Machine-learning estimates, not calculations

Crystal  Theory  Remark  Work of separation [J/m²]
tetragonal Sn(110)/tetragonal HfH₂(101)  ML-estimated r²SCAN+rVV10  -  1.6
trigonal SiTe₂(101̄0)/ε-GaSe(0001)  ML-estimated r²SCAN+rVV10  this method failed a lab check: work of separation  0.22
tetragonal W₂B(001)/Ruddlesden-Popper Ba₂ZrS₄(001)  ML-estimated r²SCAN+rVV10  this method failed a lab check: work of separation  1.86
P63/mmc Cr2AlC(0001) on Pm-3m YbPd(111)  ML-estimated r²SCAN+rVV10  -  3.45
B2 VTc(100)/hexagonal TaB₂(101̄1)  ML-estimated r²SCAN+rVV10  -  4.96
film of Cu₃Au(111) on WSi-terminated W₅Si₃(110)  ML-estimated r²SCAN+rVV10  this method has passed no lab check, and failed one on pairs that react  3.69
Cmcm HfSi2(021) on Fm-3m AcH2(110)  ML-estimated r²SCAN+rVV10  -  1.37
I4/mmm NbGa3(101) on Pm-3m PrCd(100)  ML-estimated r²SCAN+rVV10  -  2.82
α-Th(111)/trigonal GaPO₄(0001)  ML-estimated r²SCAN+rVV10  this method failed a lab check: work of separation  2.85
cubic SnTe(110)/rhombohedral BiAlO₃(112̄0)  ML-estimated r²SCAN+rVV10  -  0.73
cubic MgTe₂(100)/B1 KI(100)  ML-estimated r²SCAN+rVV10  -  0.29
antiperovskite Ti₃AlC(100)/tetragonal Ni₃P(110)  ML-estimated r²SCAN+rVV10  -  3.85
P63/mmc Ta3AlC2(0001) on C2/c ZnSiO3(100)  ML-estimated r²SCAN+rVV10  this method failed a lab check: work of separation  2.55
cubic HfW₂(100)/trigonal Ti₃O(101̄1)  ML-estimated r²SCAN+rVV10  -  5.3
tetragonal BiOI(001)/trigonal La₂O₃(0001)  ML-estimated r²SCAN+rVV10  -  0.27
tetragonal TaO₂(100)/rhombohedral Al₆Ge₅(101̄1)  ML-estimated r²SCAN+rVV10  this method failed a lab check: work of separation  1.34
I4/m Zr5Te4(100) on Pa-3 PdSb2(110)  ML-estimated r²SCAN+rVV10  -  1.33
Li(110) on N-ended TaN(10−12) (tungsten carbide structure)  ML-estimated r²SCAN+rVV10  this method has passed no lab check, and failed one on pairs that react  2.47
Fm-3m Co2MnSi(211) on Pm-3m KMgF3(100)  ML-estimated r²SCAN+rVV10  this method failed a lab check: work of separation  0.59
C15 MgCu₂(100)/hexagonal SrPd₅(112̄1)  ML-estimated r²SCAN+rVV10  -  3.41
B₂₇-TiB(001)/anti-ThCr2Si2-type Gd₂BiO₂(001)  ML-estimated r²SCAN+rVV10  -  2.87
tetragonal SrS₂(112)/orthorhombic FeSe₂(101)  ML-estimated r²SCAN+rVV10  -  0.68
cubic YZn(100)/trigonal Zr₅Te₆(112̄0)  ML-estimated r²SCAN+rVV10  -  2.1
tetragonal TiAl₃(001)/cubic RhSi(100)  ML-estimated r²SCAN+rVV10  -  3.31